ErSc<sub>3</sub>(BO<sub>3</sub>)<sub>4</sub> (R32, #155), neutral oxygen-site vacancy, O-rich chemical potentials by ML-DFT-r2SCAN => defect formation energy 6.54 eV
Rb<sub>2</sub>RuRh<sub>3</sub>Si<sub>4</sub> (P-4m2, #115), neutral rubidium-site vacancy, Rb-rich chemical potentials by ML-DFT-r2SCAN => defect formation energy 1.50 eV
VFe<sub>6</sub>Si (P4/mmm, #123), neutral vanadium-site vacancy, V-rich chemical potentials by ML-DFT-r2SCAN => defect formation energy 2.22 eV
RuSiO<sub>4</sub> (P1, #1), neutral oxygen-site vacancy, O-rich chemical potentials by ML-DFT-r2SCAN => defect formation energy 3.45 eV